# Machine-learning estimates for real and hypothetical materials (not simulated directly)

With ML-r2SCAN, we obtain for c-BN(110) covered by Ti₃Ga an interface energy of 2.04 J/m².
With ML-r2SCAN, we obtain for Be2Sb3C2N31 in P-1 a static dielectric constant of 8.4.
With ML-r²SCAN+rVV10 with HSE06 band edges, we obtain for the La₂SiO₅(010) (P2₁/c)/TiO₂(101) (P4₂/mnm) heterojunction a valence offset (film less substrate) of -0.48 eV.
Calculations on Lu₂O₃–Al₂O₃–HfO₂ glass (35.2 mol% Lu₂O₃, 28.7 mol% Al₂O₃, 36.1 mol% HfO₂) with ML-r²SCAN+rVV10 (remark: a learned potential made the glass) yield a formation energy of -3.59 eV/atom.
With ML-r2SCAN, we obtain for Mg₂V₅W₂Cd₅ in #186 a shear modulus of 43.7 GPa.
With ML-r²SCAN+rVV10 with HSE06 band edges, we obtain for the zircon-type ZrSiO₄(101)–Sb(0001) interface an electron barrier of 3.82 eV.
With ML-r²SCAN+U, with HSE06's ε∞, we obtain for Na₇ZrV₃Cu₂SnO₁₆ in #2 a static dielectric constant of 11.4.
Calculations on ordered Ba₀.₇₅Ca₀.₂₅Te in #13 (T/K = 300) with ML-r²SCAN+rVV10 yield an isotopically pure lattice thermal conductivity of 3.8 W/(m K).
With ML-r²SCAN+rVV10, we obtain for the (110) surface of ReTe2Br12 in P-1 a surface energy of 0.15 J/m².
With ML-r²SCAN+U, we obtain for Fe(H₂PO₄)₃ in #167 (remark: without LO-TO splitting) a highest zone-center phonon frequency of 3696 cm⁻¹.
Calculations on the (100) Ca₂Cd₄Sn₃Se₄S₈ surface in #11 with ML-r²SCAN+rVV10 yield an ionization potential of 6.05 eV.
Calculations on BiOI monolayer supported on RuAl(110) with ML-r²SCAN+rVV10 with HSE06 band edges (remark: this method failed a lab check) yield an electron barrier of -0.47 eV.
Calculations on HfAl₆Ga₆ in #123 with ML-r²SCAN, quasi-harmonic to first order yield a mean linear thermal expansion at 300 K by r2SCAN of 19.3 10⁻⁶/K.
With ML-HSE06, we obtain for a Nᵢ center in NaAsO₃NH₃ in #173 (remark: further charges may be stable) a transition level above valence band (0/-1) of 3.29 eV.
With ML-r2SCAN, we obtain for the (101̄1) Ta₅AuC₄ surface in #194 a surface energy of 2.42 J/m².
With an ML model of a dielectric-dependent hybrid + SOC, we obtain for β-In0.25Ga1.75O3/β-In0.5Ga1.5O3 on β-Al1.25In0.5Ga0.25O3(010) (remark: this method failed a lab check) an electron barrier from the first layer into the second of -0.25 eV.